Predictions of a model fitted to DFT (not calculations).

ML-r2SCAN predicts that BaSi<sub>6</sub>O<sub>13</sub> (space group No. 2) (at a temperature of 300 K) has a κ<sub>lat</sub> (c axis) of 2.68 W/(m·K). ML-r2SCAN+U predicts that RbSe<sub>2</sub>O<sub>6</sub> (space group No. 12) (at a temperature of 300 K) has a κ<sub>lat</sub> (c axis) of 0.83 W/(m·K). ML-r2SCAN gives Ba6Zn4HgGe2Se15 (space group R32) (at 300 K) a κ<sub>lat</sub> (c axis) of 0.57 W/(m·K). ML-r2SCAN+U gives Ba<sub>2</sub>FeAlO<sub>5</sub> (space group No. 123) (at a temperature of 300 K) a κ<sub>lat</sub> (c axis) of 3.00 W/(m·K).